Crystal  Space group  Theory  Remark  Result
FrRbSnO<sub>3</sub>  C2/c, monoclinic  ML-r2SCAN  -  highest LO phonon frequency at Γ 698 cm^-1
La6Y18Cd6P3N2  Fm-3m  ML-r2SCAN  -  absorption cross section per unit volume of a small sphere in water from 700 to 1350 nm 6.15 μm²/μm³
CuPd(110) on BaF2(110) (fluorite structure)  -  ML-r²SCAN+rVV10  this method failed a lab check  Young contact angle θ<sub>Y</sub> 137 °
TlCuPr2S4  I-42m  ML-r²SCAN + SOC  -  SOC-induced spin-splitting parameter α (conduction band) 0.1565 eV Å
Ga<sub>4</sub>BiPb<sub>4</sub>  I-42m, tetragonal  ML-r2SCAN  -  absorptive part ε<sub>2</sub> of the interband dielectric function averaged from 800 to 2500 nm 72.7
LiFe<sub>3</sub>PtO<sub>10</sub>  P-1, triclinic  ML-r²SCAN+U  -  saturation magnetic polarisation J<sub>s</sub> 0.012 T
Rb<sub>4</sub>Na<sub>2</sub>La<sub>3</sub>Y<sub>3</sub>Te<sub>12</sub>  P2/m, monoclinic  ML-r²SCAN+rVV10  -  estimated direct band gap 1.61 eV
Ca<sub>3</sub>ScAlSiS<sub>8</sub>  P2<sub>1</sub>, monoclinic  ML-r2SCAN  -  highest LO phonon frequency at Γ 598 cm^-1
MgAuIn  R3m, rhombohedral  ML-r2SCAN  -  DOS(E<sub>F</sub>) 0.332 per eV per atom
Mg<sub>2</sub>Ru<sub>3</sub>As  R-3m, rhombohedral  ML-r2SCAN  -  largest sphere-integrated spin magnetic moment 0.60 Bohr magnetons
Ca<sub>2</sub>Cu<sub>3</sub>AgSb<sub>4</sub>  C2/m, monoclinic  ML-r2SCAN  -  spectral reflectance R(λ) at 633 nm 41.4 %
Sc<sub>4</sub>CuC<sub>2</sub>  Cmcm, orthorhombic  ML-r2SCAN  -  calculated density 3.97 g/cm^3